Machine-learning estimates, not calculations

formula  functional  W<sub>sep</sub> [J m-2]
Fm-3m Co2FeAl(110) on Pm-3m ScPt3(110)  surrogate r2SCAN+rVV10  4.57
Fm-3m ZrO2(110) on Fm-3m GeTe(110)  surrogate r2SCAN+rVV10  0.83
cubic La(110)/ZrB<sub>2</sub>(10-11)  surrogate r2SCAN+rVV10  2.77
HfMo<sub>2</sub>(110)/Ti<sub>2</sub>InN(0001)  surrogate r2SCAN+rVV10  4.35